# Output of a DFT surrogate for possibly hypothetical materials (not calculations)

When Pd₂Se in Pnma is calculated with ML-r²SCAN, the perceptual lightness L* is 76.8.

When CuTa4O11 in Cm is calculated with ML-r2SCAN shifted to the HSE06 gap, the 589 nm absorption coefficient due to k-conserving transitions is 0.0 per μm.